Approximate values from a learned model for possibly hypothetical materials (not simulated directly).

According to ML-r2SCAN+rVV10 with HSE06 band edges, Ru(0001) bonded to HfGeO4(112) has a Schottky barrier Φ_n of 2.85 eV.
According to an ML model of the study of a defect (r2SCAN+rVV10, against HSE06's band edges), interstitial H in In3AlSb4 (I-42m) (remark: further charges may be stable) has a defect formation energy at mid-gap under the most favorable growth conditions of 1.87 eV.
At the ML-HSE06 level, a pyrite-type RuSe2(111) slab (from the bulk band edges) shows a valence band maximum below the vacuum level of 6.56 eV.
According to ML-r2SCAN, a GeSi2As3(010) slab (Cm) (from the bulk band edges) has a valence band maximum below the vacuum level of 5.12 eV.
According to ML-r2SCAN, PtY2Si2 (P4/mbm) has a shear modulus of 71 GPa.
According to ML-HSE06, a Ga2Mg2SrN4(111) slab (Cm) (from the bulk band edges) has a valence band maximum below the vacuum level of 4.03 eV.
At the ML-r2SCAN level, AuNa2As (Cmcm) (at 300 kelvin) shows an isotope-pure lattice thermal conductivity (LTC) of 1.24 W/m·K.
According to ML-r2SCAN, RaCaSn (Pnma) has an ε_∞ of 14.2.
At the ML-r2SCAN level, the (10-11) surface of Ni3GaSn2 (P6/mmm) shows a surface energy of 1.24 J m-2.
At the ML-r2SCAN level, AgSrLiGeS4 (I-4) (remark: without LO-TO splitting) shows a maximum zone-center phonon frequency (no LO-TO splitting) of 405 cm^-1.
According to ML-r2SCAN+rVV10, a neutral Al vacancy in BeAl2Se4 (I-42m) (Al-rich) has a formation energy E_f of 4.99 eV.
According to ML-r2SCAN, amorphous Ni-Cu-Al-Si (30 at.% Cu, 22 at.% Al and 17 at.% Si, balance Ni) (remark: a learned potential made the glass; the modulus is about 15% above a fully relaxed glass's) has an elastic modulus (E) of 127 GPa.
According to ML-r2SCAN, amorphous Zr-Hf (27 at.% Hf, balance Zr) (remark: a learned potential made the glass; the modulus is about 15% above a fully relaxed glass's) has an elastic modulus (E) of 68 GPa.
According to ML-r2SCAN, Ni2CaBa4 (R-3m) has a formation energy from the elements of 0.08 eV atom⁻¹.
According to ML-r2SCAN+rVV10 with HSE06 band edges, P213 CoSi(110) on Pnma YCrO3(001) (remark: this method failed a lab check) has a Schottky barrier Φ_n of 1.80 eV.
At the ML-r2SCAN+rVV10 level, H3SbS4 (P21/c) shows a conduction-band effective mass of 0.87 m0.